Read every value below as a machine-learned estimate of what the stated method would give, not as a calculation or measurement. Some random noise has been added.

Density functional theory with surrogate r2SCAN puts the work of separation after relaxation for the Ag(111)/Hf-ended aluminium diboride-type HfB2(0001) boundary decorated with Cl at 0.44 monolayer coverage (remark: not checked against measurements) at 0.1 J/m2.
In this work, the film-substrate work of separation (including relaxation, with the impurity remaining on the surface where it is more stable) for the Na(110)-on-TaN-ended TaN(0001) (ε-TaN structure) interface carrying 8.6 atoms of Mg per square nanometre (remark: this method has passed no lab check, and failed one on pairs that react) at the surrogate r2SCAN+rVV10 level is about 1.2 J/m².
What does surrogate r2SCAN give for the relaxed separation work (lower of the values for leaving the impurity on the film or on the substrate) of a film of Cu(111) on B-ended ZrB2(0001) (aluminium diboride structure) with S at 1/2 monolayer coverage at the interface (remark: not checked against measurements)? 0.5 J/m².
Result for Cu(111)/In2O3(0001) (corundum structure) with 12.7 atoms of F per square nanometre between film and substrate (remark: this method failed a lab check: a work of adhesion's change between two substrates), surrogate r2SCAN+rVV10 level, impurity-modified work of separation: about 0.7 J/m2.
Surrogate r2SCAN+rVV10 work of separation (relaxed separated slabs minus the joined interface, per unit area, with the impurity on its preferred side) for Ag(111)/delafossite-type PdCoO2(01-12) with Cl at a dose of 2.3e14 cm^-2 between film and substrate (remark: this method has passed no lab check, and failed one on pairs that react): 0.9 J/m².
The relaxed work of adhesion that surrogate r2SCAN+rVV10 assigns to the Ca(111)/B-ended W2B(001) (CuAl2 structure) junction incorporating a sheet density of 9.7e14 Zr atoms per cm² (remark: this method has passed no lab check, and failed one on pairs that react) is 1.89 J/m2.
For the Ba(110)/Zr-ended aluminium diboride-type ZrB2(0001) interface with H impurities at 1.9e14 cm⁻² (remark: not checked against measurements), the surrogate r2SCAN work of separation is 1.4 J/m².
Going by surrogate r2SCAN+rVV10, the film-substrate work of separation (including relaxation, with the impurity remaining on the surface where it is more stable) for the Co(0001)/Ti-ended Ti5Si3(0001) (Mn5Si3 structure) boundary decorated with S impurities at 4.2e14 cm⁻² (remark: this method has passed no lab check, and failed one on pairs that react) should be 2.3 J/m2.
